* intermetallic Co11Ni2Rh3 (P4/mmm), (112) slab: ML-RPBE RPBE ΔE_ads(*N) -0.2 eV